Surrogate-model predictions

rutile SnO2, interstitial vanadium diffusion, +1 charge state by ML-predicted HSE06 → migration barrier 1.13 eV